Every entry in this file is a machine-learned estimate of what the listed functional would return, not a calculated or measured result. Some random noise has been added.

Within the ML-HSE06 approximation, the neutral complex binding energy for the nearest-neighbour pair of interstitial Co and the Cr interstitial in SiGe takes the value 0.8 eV.
The ML-HSE06 result for the binding energy (cost of moving the two defects far apart, all species neutral) of a single Pd interstitial adjacent to Te on the Si sublattice in silicon is 0.47 eV.
Applied to the first-neighbour pair formed by Pt on the Ge sublattice and N at an interstitial site in germanium, ML-HSE06 gives the neutral-pair binding energy as 1.0 eV.
What does ML-HSE06 give for the neutral-state binding energy of the nearest-neighbour pair of one H atom in place of a host Ge atom and the Ta_Ge substitutional defect in germanium? 2.26 eV.
If ML-HSE06 is used for the first-neighbour pair formed by one H atom in an interstitial position and Ru substituting for Ge in SiGe, ordered as zinc blende (the real alloy is random), the resulting binding energy (separated minus paired, all defects neutral) is 2.0 eV.
[ML-HSE06] The pair stabilization energy (energy saved by combining two neutral defects into a neutral complex) for the Ru_i defect directly beside Sr occupying one Ge site in SiGe, ordered as zinc blende (the real alloy is random) is 2.7 eV.
Here the defect-pair binding energy (all species neutral, positive for attraction) for a pair of adjacent defects in SiGe, ordered as zinc blende (the real alloy is random) comprising the Nb_i defect and Ga occupying one Ge site is given by ML-HSE06 as 1.60 eV.
When Li at an interstitial site immediately neighbouring a single Se atom replacing Si in Si is treated with ML-HSE06, the association energy (energy released on pairing, with all species neutral) is 0.32 eV.
This section concerns an interstitial Au atom as a nearest neighbour of a substitutional Ta atom in germanium (remark: all defects neutral), whose defect-pair binding energy in ML-HSE06 is 2.8 eV.
Modelling a vacant site bordered by two In and one Sb in substitutional positions in Si (Fd-3m) (remark: all defects neutral) with ML-HSE06, one finds that the total cluster binding energy is about 5.1 eV.
If you need the defect binding energy (pair and separate parts all uncharged, positive means bound) for a defect pair in SiGe with Sc on the Ge sublattice next to the Mg-on-Ge substitution, ML-HSE06 gives 0.78 eV.
In ML-HSE06, the binding energy (drop in energy from two distant neutral defects to one neutral pair) associated with a defect pair in germanium with Ru at a site normally held by Ge next to a single N interstitial is 1.40 eV.
